A fitted model's guesses for possibly hypothetical materials

amorphous Ca51La39Ba10 oxide by ML-r2SCAN+rVV10 (remark: a learned potential made the glass) => mean coordination of the cations 5.55
glassy Al-Y-Si-O-N (cation ratio Al:Y:Si = 69:26:5, N/(N+O) = 0.35) by ML-r2SCAN+rVV10 (remark: a learned potential made the glass) => mean coordination of the cations 4.69